Estimates for ideal, clean interfaces

{"formula": "tetragonal TiAl3(001) deposited on cubic YH2(110)", "xc": "ML-estimated r2SCAN+rVV10", "work of interfacial separation [J m⁻²]": 1.83}
{"formula": "tetragonal Pt2Si(101) deposited on orthorhombic YSi(111)", "xc": "ML-estimated r2SCAN+rVV10", "work of interfacial separation [J m⁻²]": 2.93}